# Neural-network predictions (not calculations)

We ran ML-r2SCAN+U on Ge1 Mn1 O6 Te1 [No. 163] and found that its predicted band gap Eg is 2.4 eV.

When Ba2 In1 Pt4 Sn3 [No. 115] is calculated with ML-r2SCAN, the predicted band gap Eg is 0.0 eV.

When Ga2 In1 Pt9 [No. 123] is calculated with ML-r2SCAN, the predicted band gap Eg is 0.0 eV.

When Ra8Hf7SnN16 [Pc] is calculated with ML-r2SCAN, the predicted band gap Eg is 2.0 eV.

We ran ML-r2SCAN on Ge3 Ni1 Ti3 [No. 12] and found that its predicted band gap Eg is 0.0 eV.

When Ga6OF11 [P1] is calculated with ML-r2SCAN, the predicted band gap Eg is 2.9 eV.

We ran ML-r2SCAN on Ge1 In2 Pt9 [No. 123] and found that its predicted band gap Eg is 0.0 eV.

When Bi1 Cu1 Ni4 [No. 12] is calculated with ML-r2SCAN, the predicted band gap Eg is 0.0 eV.